Machine-learning estimates, not calculations

| formula | space group | system | functional | remark | result |
|---|---|---|---|---|---|
| 4H-carborundum | - | Cl_C-Sb_C associate | estimated HSE06 | - | pairing energy ((Cl_C–Sb_C)⁺³ formed from Cl_C⁺² + Sb_C⁺¹, positive = bound) -0.68 eV |
| MgO (magnesium monoxide) | - | Fe_Mg-Ti_Mg associate | estimated HSE06 | - | pairing energy ((Fe_Mg–Ti_Mg)⁻¹ formed from Fe_Mg⁻¹ + Ti_Mg⁰, positive = bound) 0.28 eV |
| GaSb (gallium(III) antimonide) | - | Li_Ga-Naᵢ associate | estimated HSE06 | - | pairing energy ((Li_Ga–Naᵢ)⁻¹ formed from Li_Ga⁻² + Naᵢ⁺¹, positive = bound) 0.63 eV |
| o-hafnium dioxide | Pca2₁ | Liᵢ-Mnᵢ associate | ML-predicted HSE06 | shallow levels aren't counted | (0/+1) donor level above the valence band 4.28 eV |
| InP (indium monophosphide) | - | diffusion of P-site Se via P vacancies, doubly negative | ML-HSE06 | - | migration barrier 2.41 eV |
| wurtzite BeO | - | complex formed by a beryllium vacancy and a silver atom occupying a beryllium lattice site | ML-HSE06 | - | pairing energy ((Ag_Be–Va_Be)⁻¹ formed from Ag_Be⁰ + Va_Be⁻¹, positive = bound) 1.46 eV |
| monoclinic gallia | - | Mg_Ga-Sr_Ga associate | estimated HSE06 | shallow levels aren't counted | (-1/0) acceptor level above the valence band 1.17 eV |
| GaN (gallium mononitride) | - | Cl_N-Gaᵢ associate | ML-HSE06 | shallow levels aren't counted | (+3/+5) transition level above the valence band 1.35 eV |
| monoclinic zirconium oxide | P2₁/c | F_O-Clᵢ associate | estimated HSE06 | shallow levels aren't counted | (+1/+2) double donor level above the valence band 2.16 eV |
| HfZrO₄ (hafnium zirconate) | Pc | In_Zr-W_Zr associate, an ordered alloy | ML-estimated HSE06 | - | pairing energy ((In_Zr–W_Zr)⁻⁵ formed from In_Zr⁻¹ + W_Zr⁻⁴, positive = bound) -0.32 eV |
| cubic yttrium(III) oxide | Ia-3 | Hf_Y-Coᵢ associate | estimated HSE06 | shallow levels aren't counted | (-2/-1) double acceptor level above the valence band 5.65 eV |
| 2H-WS2 | P63/mmc | C on S's site next to interstitial F | ML-predicted HSE06 | shallow levels aren't counted | (-2/-1) double acceptor level above the valence band 1.27 eV |
| Si (elemental silicon) | - | Bi_Si-Pd_Si associate | estimated HSE06 | shallow levels aren't counted | (0/+1) donor level above the valence band 0.5 eV |
| θ-aluminium oxide | C2/m | diffusion of interstitial W, net charge +6 | ML-r2SCAN | - | migration barrier 2.7 eV |
| ZnO (zinc monoxide) | - | Be_Zn-Cl_O associate | ML-predicted HSE06 | - | pairing energy ((Be_Zn–Cl_O)⁺¹ formed from Be_Zn⁰ + Cl_O⁺¹, positive = bound) 0.41 eV |
| BN | F-43m | Nb on B's site next to Si on B's site | ML-predicted HSE06 | shallow levels aren't counted | (0/+1) donor level above the valence band 4.53 eV |